Estimated by a model fitted to DFT

{"formula": "monoclinic HfO2", "case": "vacancy of Hf next to interstitial Mn", "xc": "surrogate HSE06", "remark": "shallow levels aren't counted", "-2/-3 level, VBM-referenced [eV]": 4}